Surrogate-model predictions

When a film of trigonal TiSe₂(0001) on cubic Nb₃Ge(111) is calculated with ML-predicted r2SCAN+rVV10, the work of separation is 2.33 J/m².

When a film of tetragonal PdS(100) on cubic TiPtSn(110) is calculated with ML-predicted r2SCAN+rVV10, the work of separation is 2.5 J/m².

When Pbcn V2C(110) on Im-3m W(110) is calculated with ML-predicted r2SCAN+rVV10, the work of separation is 5.23 J/m².

We ran ML-predicted r2SCAN+rVV10 on P4/mcc NbTe4(110) on P42/mnm ZnF2(110) (remark: this method failed a lab check: work of separation) and found that its work of separation is 0.29 J/m².

When a film of cubic CuCl(110) on perovskite YCrO₃(100) is calculated with ML-predicted r2SCAN+rVV10, the work of separation is 1.13 J/m².

We ran ML-predicted r2SCAN+rVV10 on a film of rhombohedral Bi(011̄2) on cubic ZrMo₂(111) and found that its work of separation is 3.01 J/m².

We ran ML-predicted r2SCAN+rVV10 on a film of orthorhombic GdAlO₃(110) on trigonal MgBe₂N₂(0001) and found that its work of separation is 1.28 J/m².

We ran ML-predicted r2SCAN+rVV10 on a film of orthorhombic Ru₂Si(010) on CsCl-type TlCl(110) (remark: this method failed a lab check: work of separation) and found that its work of separation is 1.01 J/m².

We ran ML-predicted r2SCAN+rVV10 on a film of β-W(100) on fluorite ThO₂(111) (remark: this method failed a lab check: work of separation) and found that its work of separation is 2.03 J/m².

We ran ML-predicted r2SCAN+rVV10 on a film of cubic InP(110) on cubic InAs(100) and found that its work of separation is 1.04 J/m².

We ran ML-predicted r2SCAN+rVV10 on P63mc Ru7B3(10-10) on Fd-3m MgCu2(100) and found that its work of separation is 3.74 J/m².

We ran ML-predicted r2SCAN+rVV10 on a film of cubic GaP(111)A on trigonal BaMg₂P₂(0001) and found that its work of separation is 1.15 J/m².

We ran ML-predicted r2SCAN+rVV10 on a film of cubic SiC₂N₄(110) on cubic RuSi(110) and found that its work of separation is 0.65 J/m².

We ran ML-predicted r2SCAN+rVV10 on a film of rhombohedral PdCoO₂(011̄2) on monoclinic AlNbO₄(001) (remark: this method failed a lab check: work of separation) and found that its work of separation is 1.2 J/m².

When a film of CsCl-type HoHg(100) on cubic ScPd₃(110) is calculated with ML-predicted r2SCAN+rVV10, the work of separation is 3.73 J/m².

When P63/mmc Ti(0001) on R3m NiS(11-20) is calculated with ML-predicted r2SCAN+rVV10, the work of separation is 4.22 J/m².